formula & symmetry & case & theory & remark & (0/+1) donor level above the valence band [eV] \\
\hline
SrNi5O6 & C2/m & H on O's site & ML-HSE06 & further charges may be stable & 1.98 \\
ScLaSe3 & C2/m, no. 12 & Se monovacancy (V(Se)) & ML-DD-RSH-CAM & further charges may be stable & 1.31 \\
CaMg(CO3)2 (calcium magnesium dicarbonate) & R-3, no. 148 & La atom occupying a Ca lattice site (La(Ca)) & ML-DD-RSH-CAM & further charges may be stable & 7.73 \\
InMg2SbN4 & Pmn2_1, no. 31 & Cu atom occupying a Mg lattice site (Cu(Mg)) & ML-DD-RSH-CAM & further charges may be stable & 0.83 \\
SrTiSiO5 & C2/c & Nb on Ti's site & ML-DD-RSH-CAM & further charges may be stable & 4.56 \\
KNa2BO3 & Pmmn & Cl on O's site & ML-r2SCAN with HSE06 band edges & further charges may be stable & 3.85 \\
PdEuKO3 & C2/m, no. 12 & O monovacancy (V(O)) & ML-DD-RSH-CAM & further charges may be stable & 1.88 \\
Mg2Sn2As3P & C2 & Co on Sn's site & ML-r2SCAN+rVV10 with HSE06 band edges & further charges may be stable & 0.27 \\
Ca3(BO3)P & P63/mmc & O vacancy & ML-HSE06 & further charges may be stable & 1.19 \\
Ga2SrP2 & P2_1/c, no. 14 & P monovacancy (V(P)) & ML-r2SCAN with HSE06 band edges & further charges may be stable & 0.90 \\
Na2Y2Si2MoO11 & P-1, no. 2 & Cl atom occupying an O lattice site (Cl(O)) & ML-r2SCAN+rVV10 with HSE06 band edges & further charges may be stable & 3.22 \\
SrZn3O4 & Cm & Mn on Zn's site & ML-HSE06 & further charges may be stable & 1.39 \\